Task: estimate the ML-r2SCAN on a learned potential's paths result for N migration by the interstitial mechanism in Si5O2N2 [P21] (charge: 2, path: the easiest).
Answer: migration barrier 1.22 eV

Task: estimate the ML-r2SCAN on a learned potential's paths result for Tl migration by the interstitial mechanism in Tl2UGeS4 [P2/m] (charge: 2, path: the easiest).
Answer: migration barrier 0.21 eV

Q: What does ML-r2SCAN on a learned potential's paths give for Zn hopping between interstitial positions in zinc tin selenide (Zn2SnSe4) [I-4] (ion charge: 1, path: the easiest)?
A: The migration barrier is 0.91 eV.

Q: What does ML-HSE06 on a learned potential's paths give for Zn vacancy hopping in ZnCr2MoS4O3 [P2/c] (ion charge: 2, path: the easiest)?
A: The migration barrier is 0.83 eV.